Estimated by a model fitted to DFT

formula	functional	remark	work of separation [J/m^2]
rhombohedral KPrTe2(0001)/tetragonal LaOF(101) interface	estimated r2SCAN+rVV10	-	0.31
Al3Sc(111) deposited on ZnO(11−20)	estimated r2SCAN+rVV10	this method failed a lab check: a work of adhesion's change between two substrates	1.97